glassy 70ZrO2·30TeO2 by ML-r2SCAN+rVV10 (remark: a learned potential made the glass) => ΔE_form -2.87 eV per atom
NbSi2(11−21) (C40 structure)/Pd(001) interface by ML-r2SCAN+rVV10 (remark: this method failed a lab check) => work of separation 4.56 J m⁻²
Pt4GdGe3 (space group Cmc21), (110) surface plane by ML-DFT (r2SCAN) => surface energy σ 1.12 J m⁻²
SrZrO3/BiYO3 heterojunction, pseudomorphic on AgTaO3(001) by an ML model of a dielectric-dependent hybrid+SOC (remark: this method failed a lab check) => conduction-band offset (BiYO3 minus SrZrO3) -0.71 eV
Y15Sc5P6C2 (space group C2/m) by ML-DFT (r2SCAN) => formation energy -0.85 eV per atom
cadmium sulphide (CdS) (space group Fm-3m), V_S migration, ion charge: -2, path: the easiest by ML-HSE06 on a learned potential's paths => barrier height for migration 1.10 eV
Ag5SbSe4 (space group Cmc21) by ML-DFT (r2SCAN) (remark: without LO-TO splitting) => highest optical phonon frequency at Γ 219 1/cm
C6H8Mn3O10P2 (space group P21/c), vanadium dopant on a phosphorus site by ML-r2SCAN with HSE06 band edges (remark: further charges may be stable) => donor level (+/0) above Ev 0.74 eV
CoTi2WN5 (space group P3m1), (0001) surface plane by ML-DFT (r2SCAN) => surface energy σ 1.04 J m⁻²
NbAu2 on top of c-BN(110) by ML-DFT (r2SCAN) => areal energy density of the interface 3.69 J m⁻²
SnO2(100) (rutile structure)/Bi(0001) interface by ML-r2SCAN+rVV10 (remark: this method failed a lab check) => work of separation 0.46 J m⁻²
InGaP2(112) (P-4m2) [zincblende (110)] covered by ZrMo2(100) (Fd-3m) by ML-r2SCAN+rVV10 with HSE06 band edges (remark: this method failed a lab check) => electron barrier height 0.91 eV
Ba4Al6O13 (space group I-43m) by ML-DFT (r2SCAN) => static dielectric constant ε0 9.6
hafnium pyrovanadate (HfV2O7) (space group P63/m) by ML-G0W0 with spin-orbit coupling => estimated bandgap 5.10 eV
CaPdSF (space group R-3m) by ML-DFT (r2SCAN) => incompressibility 82 GPa
CaV2O6 (space group C2/m), Hg on Ca's site, in the growth that favours it most by ML-r2SCAN with HSE06 band edges (remark: further charges may be stable) => energy of defect formation with the Fermi level at the gap centre 0.45 eV